Properties predicted by machine learning for real and hypothetical materials (not first-principles results).

## K2Cd2Si2O7 in P-31m, at 300 K
ML-r²SCAN results
lattice contribution to thermal conductivity in the isotopically pure limit: 3.3 W/m-K

## KAuTe2 in P4/mbm, no. 127, temperature: 300
ML-r2SCAN+rVV10 results
directionally averaged lattice thermal conductivity κl at 300 K for a monoisotopic composition (Peierls–Boltzmann equation, r2SCAN): 1.83 W/m-K

## Ba2MgSbAs in Cmc2_1, no. 36, 300 K
ML-r2SCAN+rVV10 results
lattice contribution to thermal conductivity in the isotopically pure limit: 2.04 W/m-K

## Nd2BeO4 in Pna2_1, no. 33, temperature: 300
ML-r²SCAN results
directionally averaged lattice thermal conductivity κl at 300 K for a monoisotopic composition (Peierls–Boltzmann equation, r2SCAN): 1.74 W/m-K